Mg (0001)/CaMoO₄ (112) (scheelite structure)
functional: ML-r2SCAN+rVV10
remark: this method failed a lab check
separation work: 0.95 J/m2

Tl (0001)/Sr-terminated SrHfO₃ (101) (orthorhombic perovskite structure)
functional: ML-r2SCAN+rVV10
remark: this method failed a lab check
separation work: 0.60 J/m2

Nb (110)/In₂O₃ (01−12) (corundum structure)
functional: ML-r2SCAN+rVV10
remark: this method failed a lab check
separation work: 3.37 J/m2

Fe(110) on N-ended Ta2N(−12−11) (ε-Fe2N structure)
functional: ML-r2SCAN+rVV10
remark: this method failed a lab check
separation work: 3.83 J/m2

Pd (111)/HfC (001) (rock salt structure)
functional: ML-r2SCAN+rVV10
remark: this method failed a lab check
separation work: 3.27 J/m2

K (110)/B-terminated HfB₂ (0001) (aluminium diboride structure)
functional: ML-r2SCAN+rVV10
remark: this method failed a lab check
separation work: 1.99 J/m2

Nb(110) on Y2O3(110) (bixbyite structure)
functional: ML-r2SCAN+rVV10
remark: this method failed a lab check
separation work: 1.57 J/m2

Co (0001)/SiC (10−10) (4H structure)
functional: ML-r2SCAN+rVV10
remark: this method failed a lab check
separation work: 3.33 J/m2

Ag (111)/MoB₂ (01−12) (rhombohedral MoB₂ structure)
functional: ML-r2SCAN+rVV10
remark: this method failed a lab check
separation work: 2.41 J/m2

Bi (0001)/In₂O₃ (11−20) (corundum structure)
functional: ML-r2SCAN+rVV10
remark: this method failed a lab check
separation work: 0.56 J/m2

Pb (111)/PdCoO₂ (01−12) (delafossite structure)
functional: ML-r2SCAN+rVV10
remark: this method failed a lab check
separation work: 1.26 J/m2

Ca (111)/PdCoO₂ (01−12) (delafossite structure)
functional: ML-r2SCAN+rVV10
remark: this method failed a lab check
separation work: 3.23 J/m2

In (101)/TaB (101) (CrB structure)
functional: ML-r2SCAN+rVV10
remark: this method failed a lab check
separation work: 2.32 J/m2

Ru (0001)/V₂C (110) (ζ-Fe2N structure)
functional: ML-r2SCAN+rVV10
remark: this method failed a lab check
separation work: 4.85 J/m2

Zn (0001)/B-terminated ZrB₂ (0001) (aluminium diboride structure)
functional: ML-r2SCAN+rVV10
remark: this method failed a lab check
separation work: 2.62 J/m2

Mo (110)/Al-terminated V₂AlC (0001) (211 MAX structure)
functional: ML-r2SCAN+rVV10
remark: this method failed a lab check
separation work: 4.54 J/m2

Pt (001)/WB (110) (α-MoB structure)
functional: ML-r2SCAN+rVV10
remark: this method failed a lab check
separation work: 4.44 J/m2

V (110)/PdCoO₂ (01−12) (delafossite structure)
functional: ML-r2SCAN+rVV10
remark: this method failed a lab check
separation work: 4.42 J/m2

NiAl (110)/NaTaO₃ (001) (orthorhombic perovskite structure)
functional: ML-r2SCAN+rVV10
remark: this method failed a lab check
separation work: 1.01 J/m2

NiAl(110) on ZnTiO3(0001) (ilmenite structure)
functional: ML-r2SCAN+rVV10
remark: this method failed a lab check
separation work: 1.22 J/m2

Ir (111)/LaAlO₃ (10−14) (rhombohedral perovskite structure)
functional: ML-r2SCAN+rVV10
remark: this method failed a lab check
separation work: 1.36 J/m2

AgMg (110)/AlF₃ (01−12) (rhombohedral trifluoride structure)
functional: ML-r2SCAN+rVV10
remark: this method failed a lab check
separation work: 0.69 J/m2

Pb(001) on LiYF4(101) (scheelite structure)
functional: ML-r2SCAN+rVV10
remark: this method failed a lab check
separation work: 0.24 J/m2

Ag (111)/Ta₂Si (101) (CuAl2 structure)
functional: ML-r2SCAN+rVV10
remark: this method failed a lab check
separation work: 2.65 J/m2

CuAu (101)/ZnF₂ (110) (rutile structure)
functional: ML-r2SCAN+rVV10
remark: this method failed a lab check
separation work: 0.63 J/m2

Ir (001)/BN (110) (zinc blende structure)
functional: ML-r2SCAN+rVV10
remark: this method failed a lab check
separation work: 2.53 J/m2

Rh (111)/B-terminated VB₂ (0001) (aluminium diboride structure)
functional: ML-r2SCAN+rVV10
remark: this method failed a lab check
separation work: 4.71 J/m2

Os(0001) on CaO(110) (rock salt structure)
functional: ML-r2SCAN+rVV10
remark: this method failed a lab check
separation work: 1.70 J/m2

TiAl (101)/B-terminated TiB₂ (0001) (aluminium diboride structure)
functional: ML-r2SCAN+rVV10
remark: this method failed a lab check
separation work: 5.38 J/m2

Fe (110)/Ta-terminated TaN (10−11) (tungsten carbide structure)
functional: ML-r2SCAN+rVV10
remark: this method failed a lab check
separation work: 4.42 J/m2

Sb (0001)/La₂SiO₅ (100) (X1 oxyorthosilicate structure)
functional: ML-r2SCAN+rVV10
remark: this method failed a lab check
separation work: 0.38 J/m2

Re (0001)/Hf-terminated SrHfO₃ (010) (orthorhombic perovskite structure)
functional: ML-r2SCAN+rVV10
remark: this method failed a lab check
separation work: 1.59 J/m2